* melt-quenched amorphous silicon-nitrogen-oxygen (43 at.% Si, 49 at.% N and 8 at.% O, density 2.637 g/cm³): ML-r2SCAN meta-GGA (remark: a learned potential made the glass) εs 7.01
* melt-quenched amorphous In₁₉.₈Si₁₆.₈O₆₃.₄: ML-r2SCAN meta-GGA (remark: a learned potential made the glass) εs 9.8
* melt-quenched amorphous Zr₁₇.₇Al₁₂.₈Si₅O₆₄.₅: ML-r2SCAN meta-GGA (remark: a learned potential made the glass) εs 14.7
* melt-quenched amorphous Si₂₅.₅Y₇.₇Al₁.₇O₆₅.₁: ML-r2SCAN meta-GGA (remark: a learned potential made the glass) εs 6.55
* melt-quenched amorphous Si₁₅.₉Y₁₁.₄Ga₇.₈La₅.₇O₃₉N₂₀.₁: ML-r2SCAN meta-GGA (remark: a learned potential made the glass) εs 14.5
* melt-quenched amorphous indium-germanium-tellurium (11 at.% In, 47 at.% Ge and 42 at.% Te): ML-r2SCAN meta-GGA (remark: a learned potential made the glass) εs 29.3
* amorphous Hf68Al14Zr11La7 oxide: ML-r2SCAN meta-GGA (remark: a learned potential made the glass) εs 18.9
* melt-quenched amorphous antimony-tellurium-selenium (46 at.% Sb, 6 at.% Te and 48 at.% Se): ML-r2SCAN meta-GGA (remark: a learned potential made the glass) εs 32.3
* amorphous Si32H68 at 1.882 g/cm³: ML-r2SCAN meta-GGA (remark: a learned potential made the glass) εs 6.90
* melt-quenched amorphous tantalum-yttrium-germanium (26 at.% Ta, 22 at.% Y and 52 at.% Ge): ML-r2SCAN meta-GGA (remark: a learned potential made the glass) εs 18.8
* amorphous Ti68Si16Ta16 oxide: ML-r2SCAN meta-GGA (remark: a learned potential made the glass) εs 20.3
* melt-quenched amorphous Ti₁₅.₁Te₁₁.₁Sr₁₀.₇O₆₃.₁: ML-r2SCAN meta-GGA (remark: a learned potential made the glass) εs 18.7
* melt-quenched amorphous Si₃₅.₃Al₆.₂O₁₅.₈N₄₂.₇: ML-r2SCAN meta-GGA (remark: a learned potential made the glass) εs 7.9
* melt-quenched amorphous Si₂₈.₄La₇.₆O₅₅.₇N₈.₃: ML-r2SCAN meta-GGA (remark: a learned potential made the glass) εs 8.4
* melt-quenched amorphous Si₁₃.₃Ta₉.₅Hf₈.₉O₆₈.₃: ML-r2SCAN meta-GGA (remark: a learned potential made the glass) εs 9.7
* melt-quenched amorphous Zr₂₈Al₃.₇W₁.₇O₆₆.₆: ML-r2SCAN meta-GGA (remark: a learned potential made the glass) εs 21.8
* amorphous Sn44In22Ge21W13 oxide: ML-r2SCAN meta-GGA (remark: a learned potential made the glass) εs 13.3
* amorphous Hf92Co8 oxynitride with 35% N: ML-r2SCAN meta-GGA (remark: a learned potential made the glass) εs 23.3
* amorphous Sb30Mg31S39: ML-r2SCAN meta-GGA (remark: a learned potential made the glass) εs 18.8
* amorphous Ge16Si10Se74: ML-r2SCAN meta-GGA (remark: a learned potential made the glass) εs 6.99
* melt-quenched amorphous germanium-silicon-tellurium (25 at.% Ge, 36 at.% Si and 39 at.% Te): ML-r2SCAN meta-GGA (remark: a learned potential made the glass) εs 17.3
* melt-quenched amorphous Bi₂₆.₄Si₁₁.₃O₆₂.₃: ML-r2SCAN meta-GGA (remark: a learned potential made the glass) εs 19.7
* melt-quenched amorphous Zr₂₅.₃Hf₅.₇Si₂.₃O₆₆.₇: ML-r2SCAN meta-GGA (remark: a learned potential made the glass) εs 21.6
* melt-quenched amorphous Al₁₅.₁Si₁₅.₄Hf₅.₄O₆₄.₂: ML-r2SCAN meta-GGA (remark: a learned potential made the glass) εs 7.13
* amorphous Zr48Al30La22 oxide: ML-r2SCAN meta-GGA (remark: a learned potential made the glass) εs 19.9
* melt-quenched amorphous Hf₃₁.₉Al₃.₂O₅₇.₈N₇.₁: ML-r2SCAN meta-GGA (remark: a learned potential made the glass) εs 19.7
* amorphous Hf69Ti31 oxide: ML-r2SCAN meta-GGA (remark: a learned potential made the glass) εs 21.8
* melt-quenched amorphous Ta₂₆.₁Ge₁.₇Ti₁.₂O₇₁: ML-r2SCAN meta-GGA (remark: a learned potential made the glass) εs 18.5
* melt-quenched amorphous Al₁₇.₃La₈.₁Zr₇.₄Ta₄.₁O₆₃.₁: ML-r2SCAN meta-GGA (remark: a learned potential made the glass) εs 16.6
* melt-quenched amorphous La₁₆.₆Hf₁₅.₂Al₅.₂O₆₃: ML-r2SCAN meta-GGA (remark: a learned potential made the glass) εs 20.6
* amorphous In28Ge7Se65: ML-r2SCAN meta-GGA (remark: a learned potential made the glass) εs 16.3
* melt-quenched amorphous Y₂₈.₆Si₉.₅O₆₁.₉: ML-r2SCAN meta-GGA (remark: a learned potential made the glass) εs 14.9